Estimated by a model fitted to DFT

Task: estimate the ML-HSE06 result for Y substituting for Si immediately neighbouring the O interstitial in β-Si3N4 (remark: shallow levels aren't counted).
Answer: thermodynamic 0/-1 level above the valence band 1.04 eV

Q: What does estimated HSE06 give for Ge(i), q = +4 in ZnS (zinc-blende)?
A: The rate-limiting migration barrier is 1.88 eV.

Q: What does ML-predicted HSE06 give for an extra, interstitial Mn atom beside a H atom at an interstitial site in zinc-blende AlAs (remark: shallow levels aren't counted)?
A: The +2/+1 ionization level above the VBM is 0.26 eV.

Task: estimate the estimated HSE06 result for S on the Si site next to Ti on the Si site in 4H-SiC.
Answer: binding energy of the -1 complex 0.65 eV

Task: estimate the ML-predicted HSE06 result for C on the Zr site paired with La replacing a Zr atom in monoclinic ZrO2.
Answer: binding energy (attraction positive) for C_Zr(+3) + La_Zr(0) → C_Zr–La_Zr(+3) 1.25 eV

Task: estimate the ML-predicted HSE06 result for N occupying one O site and S at a site normally held by O on neighbouring sites in C-type Sc2O3 (remark: shallow levels aren't counted).
Answer: E(+1/-1) − E_VBM 2.9 eV

Q: What does ML-predicted HSE06 give for a single Fe interstitial next to H at an interstitial site in monoclinic HfO2?
A: The binding energy for Fe_i(0) + H_i(+1) → Fe_i–H_i(+1) is 0.37 eV.

Q: What does surrogate r2SCAN give for the Mn_Ti–V_Ti complex in hcp Ti?
A: The long-range migration barrier is 0.7 eV.

Q: What does ML-predicted HSE06 give for the Ag_In-Zn_In pair in zinc-blende InP (F-43m)?
A: The binding energy for all-neutral constituents is 0.29 eV.

Q: What does surrogate HSE06 give for Cl in place of one O atom next to an extra, interstitial O atom in zincite (ZnO)?
A: The binding energy (positive if they attract) (Fermi level at the valence band's top) is -0.71 eV.

Task: estimate the ML-estimated r2SCAN result for migration of interstitial manganese in TiO2 (I41/amd) (anatase, charge 0).
Answer: rate-limiting migration barrier 0.73 eV

Q: What does ML-HSE06 give for Li migration by the vacancy mechanism in Al2O3 (C2/m) (θ-phase, on Al's site, paired with a vacancy of Al, charge -5)?
A: The migration barrier is 2.19 eV.